At the ML-r2SCAN+rVV10 level, Zn(H2SeO4)2(HSeO4)2 (space group No. 1) shows a hole effective mass m_h* of 10.1 m₀.